{"formula": "YPt3O6", "sg": "Cmmm, No. 65", "xc": "ML-r2SCAN", "bulk modulus [GPa]": 214}
{"formula": "IrTc electrode on a-ZrO2", "xc": "ML-r2SCAN", "remark": "a learned potential made the glass; this method failed a lab check", "effective work function [eV]": 4.51}
{"formula": "amorphous Si58Sr37Al5 oxynitride with 21% N", "xc": "ML-HSE06", "remark": "a learned potential made the glass", "predicted gap with tail states [eV]": 4.32}
{"formula": "LiNbF6", "sg": "C2/m", "case": "(20-3) surface, from the bulk band edges", "xc": "ML-r2SCAN", "ionization potential [eV]": 10.87}
{"formula": "Ga8Cu2Mo4IrRuO8", "sg": "C2/m, No. 12", "xc": "ML-r2SCAN", "remark": "without LO-TO splitting", "highest zone-center phonon frequency [cm⁻¹]": 615}
{"formula": "Ni9Pt2Cu", "sg": "P4/mmm", "xc": "ML-r2SCAN", "bulk modulus [GPa]": 215}
{"formula": "a-Si0.8P0.2O2.1 deposited on AlGaAs2", "xc": "ML-r2SCAN with hybrid band edges", "remark": "a learned potential made the glass; this method failed a lab check", "electron barrier [eV]": 2.88}
{"formula": "Ba3Ag2Te4", "sg": "C2/m, No. 12", "xc": "ML-r2SCAN and r2SCAN+rVV10", "electronic permittivity": 6.93}
{"formula": "bilayer HfNbS4", "xc": "ML-r2SCAN+rVV10", "remark": "this method failed a lab check", "work of separation [J/m²]": 0.325}
{"formula": "tetragonal CuInS2 (110) covered by rock-salt MgO (100)", "xc": "ML-r2SCAN+rVV10 with HSE06 band edges", "valence offset (film less substrate) [eV]": -1.59}
{"formula": "Y electrode on a-Al2O3, interfacial oxygen 7 nm⁻²", "xc": "ML-r2SCAN", "remark": "a learned potential made the glass", "unrelaxed work of separation [J/m²]": 3.22}
{"formula": "MoAs2", "sg": "Cmc21", "case": "(010) surface", "xc": "an ML model of the study of adsorption in HSE06 (starting from r2SCAN's structures)", "adsorption energy of OH by HSE06 [eV]": 0.03}
{"formula": "BaBi2Te4", "sg": "Cmcm, No. 63", "xc": "ML-r2SCAN and r2SCAN+rVV10", "static dielectric constant": 62.8}
{"formula": "Ca9Mg3Ge4O4", "sg": "Pnma, No. 62", "xc": "ML-r2SCAN+rVV10", "mean electron effective mass [electron masses]": 0.34}
{"formula": "tetragonal Zr2Si (001)/tetragonal LaOF (001) interface", "xc": "ML-r2SCAN+rVV10 with HSE06 band edges", "remark": "this method failed a lab check", "electron barrier [eV]": 2.31}
{"formula": "orthorhombic KNbO3 (010) covered by α-BiNbO4 (100)", "xc": "ML-r2SCAN+rVV10 with HSE06 band edges", "valence offset (film less substrate) [eV]": 0.07}